Neural-network predictions for possibly hypothetical materials (not simulated directly)

ML-r2SCAN, quasi-harmonic to first order predicts that Sn$_{3}$CuZr$_{9}$C$_{11}$ (space group Pnma, no. 62) has a mean linear thermal expansion at 300 K by r2SCAN of 7.0 10⁻⁶/K. ML-r2SCAN, quasi-harmonic to first order predicts that Zn$_{2}$Re$_{6}$Zr$_{3}$Hf (space group P3m1, no. 156) has a mean linear thermal expansion at 300 K by r2SCAN of 5.8 10⁻⁶/K. ML-r²SCAN gives V$_{3}$Pb$_{5}$O$_{12}$F (space group P6$_{3}$/m, no. 176) a mean linear thermal expansion at 300 K of 13.2 ppm/K. ML-r2SCAN, quasi-harmonic to first order gives SnBe$_{6}$Ge$_{2}$O$_{12}$ (space group C2, no. 5) a mean linear thermal expansion at 300 K by r2SCAN of 3.8 10⁻⁶/K.